Estimated by a model fitted to DFT

Calculations on the tetragonal WSi2 (001)/B2 TbMg (110) interface with surrogate r2SCAN+rVV10 yield a W_sep of 3.08 J m⁻².
Calculations on the cubic VH2 (110)/tetragonal SnO (001) interface with surrogate r2SCAN+rVV10 (remark: this method failed a lab check: work of separation) yield a W_sep of 0.74 J m⁻².